Source of all values: a machine-learned model estimating the named method's output, not calculations or measurements. Some random noise has been added.

Estimated relaxed adhesion energy (work per area to split the interface, minimized over which surface keeps the impurity) for an interface holding F at an areal density of 5.4 nm^-2 between Ag(001) and TiC(001) (remark: this method has passed no lab check, and failed one on pairs that react) (ML-predicted r2SCAN+rVV10): 1.3 J m-2.
With exchange and correlation described by ML-predicted DFT (r2SCAN), the relaxed separation work for Cr(110) in contact with Ta2C(01-11) across an interface containing 10.3 Cl atoms per square nanometre (remark: not checked against measurements) is 0.8 J m-2.
In the ML-predicted hybrid DFT (HSE06) description of Ag on Ge's site next to H on Ge's site in diamond-cubic Ge (Fd-3m), the E_b for neutral pair from neutral constituents (positive means attraction) is about 1.44 eV.
Here the binding energy (neutral pair relative to its separate neutral parts, positive if bound) for As substituting for Se directly beside Hf substituting for Mo in MoSe2 monolayer is given by ML-predicted hybrid DFT (HSE06) as about 0.4 eV.
The separation energy per unit area (after relaxation, impurity kept on the side that minimizes the energy) for rutile-structured TiO2(110) coated with Ni(001), with 11.8 O atoms per square nanometre at the boundary (remark: not checked against measurements), according to ML-predicted DFT (r2SCAN), is 0.5 J m-2.
Going by ML-predicted DFT (r2SCAN), the segregation energy (minimum dopant energy over interface sites minus its energy within the semiconductor) for substitutional Be on the Ge site in the interfacial region of Ag/Ge(110) (remark: an idealized interface) should be -0.7 eV.
